A fitted model's guesses for known or invented materials

Q: What does ML-r2SCAN+rVV10 give for KSi2Ag4Te10 in C2/m?
A: The plasma frequency ω$_{p}$ is 1.8 eV.

Q: What does ML-r2SCAN+rVV10 with HSE06 band edges give for NaF (110) with a Re (0001) overlayer?
A: The Φ$_{Bn}$ is 3.3 eV.